Surrogate-model predictions

We ran ML-estimated r²SCAN+rVV10 on Pm-3m YPt3(100) on Im-3m W(110) and found that its work of separation is 5.21 J/m².

We ran ML-estimated r²SCAN+rVV10 on bcc Cr (110) deposited on wolframite-type InNbO4 (010) (remark: this method failed a lab check: work of separation) and found that its work of separation is 2.57 J/m².

We ran ML-estimated r²SCAN+rVV10 on Nb (110) on top of LaGaO3 (010) (remark: this method failed a lab check: a work of adhesion's change between two substrates) and found that its work of separation is 3.42 J/m².

When Im-3m Li(110) on Pm-3m TiRu(111) is calculated with ML-estimated r²SCAN+rVV10, the work of separation is 2.59 J/m².

We ran ML-estimated r²SCAN+rVV10 on orthorhombic perovskite YScO3 (001) deposited on rhombohedral SrCN2 (01-12) and found that its work of separation is 1.42 J/m².

When B32 LiGa (110) deposited on trigonal Ti6O (0001) is calculated with ML-estimated r²SCAN+rVV10, the work of separation is 2.68 J/m².

When P4/nmm PbBrF(001) on F-43m ZnTe(100) is calculated with ML-estimated r²SCAN+rVV10, the work of separation is 0.45 J/m².

We ran ML-estimated r²SCAN+rVV10 on pyrite-type PtAs2 (100) deposited on orthorhombic LaAsTe (101) and found that its work of separation is 0.85 J/m².

When trigonal Sb2Te (0001) deposited on trigonal MgI2 (01-11) is calculated with ML-estimated r²SCAN+rVV10 (remark: this method failed a lab check: work of separation), the work of separation is 0.24 J/m².

When P63/mmc TiSe(10-10) on Fddd RuGa2(111) is calculated with ML-estimated r²SCAN+rVV10 (remark: this method failed a lab check: work of separation), the work of separation is 1.35 J/m².

When cubic KCl (100) deposited on TiO2 (100) [P42/mnm] is calculated with ML-estimated r²SCAN+rVV10, the work of separation is 0.36 J/m².

We ran ML-estimated r²SCAN+rVV10 on In (101) on top of β-gallia-structured Ga2O3 (100) (remark: this method failed a lab check: a work of adhesion's change between two substrates) and found that its work of separation is 0.48 J/m².